Properties predicted by machine learning (not simulated directly)

crystal  space group  method  least unscreened plasma energy over polarisations [eV]
V2CoNi  P4/mmm  ML-r2SCAN  5.21
Y3Ti3N2  C2  ML-r2SCAN  1.35